Hf2MgSrO6 (space group C2/c, #15) | ML-DFT (r2SCAN) | bulk modulus: 95 GPa
AlZnMgAgO4 (space group Pc, #7) | ML-r2SCANh | ε_s: 7.5
NaTlTe2 (space group I-42d), (211) surface | ML-r2SCAN+rVV10 | specific surface energy: 0.29 J m⁻²
argyrodite (Ag8GeS6), Br_S center | ML-r2SCAN with HSE06 band edges (remark: further charges may be stable) | E(+/0) - E_VBM: 1.54 eV
Cu (001)/BeO (10−10) (wurtzite type) stack | ML-r2SCAN+rVV10 with HSE06 band edges | φ_Bn: 5.17 eV
Zn2Pt5Ba5 (space group C2/m, #12) | ML-DFT (r2SCAN) | enthalpy of formation: -0.73 eV/atom
FeKAs2O7(110) surface (space group P1, #1) | ML-r2SCAN+U | specific surface energy: 0.52 J m⁻²
PtPdSi2 (space group Pmc21, #26) | ML-DFT (r2SCAN) | bulk modulus: 180 GPa
CoNi2CsO6 (space group C2/m, #12), Al_Ni center | ML-hybrid DFT (HSE06) (remark: further charges may be stable) | E(+/0) - E_VBM: 0.49 eV
LaScO3/CaSnO3 on NdScO3(001) | an ML model of a dielectric-dependent hybrid + spin-orbit coupling (remark: this method failed a lab check) | CBO (CaSnO3 relative to LaScO3): -2.30 eV
CsScTe2 (space group R-3m), (0001) surface | ML-r2SCAN+rVV10 | ionization potential: 1.43 eV
MoO2F2 homobilayer | ML-r2SCAN+rVV10 (remark: this method failed a lab check) | work of adhesion: 0.297 J m⁻²
D03 LaMg3 (110) with a cubic Si (111) overlayer | ML-r2SCAN+rVV10 (remark: this method failed a lab check) | interfacial work of separation: 2.43 J m⁻²
ZnO (10-10)–ScCu interface | ML-DFT (r2SCAN) | interface energy E_int: -4.46 J m⁻²
InEu2Pr2N2 (space group I41/amd, #141) | ML-PBEsol + spin-orbit coupling | ρ(300 K): 71 μΩ-cm
CrNaCs2F6 (space group I4/m, #87) | ML-r2SCAN+U (remark: without LO-TO splitting) | maximum zone-center phonon frequency (no LO-TO splitting): 541 cm^-1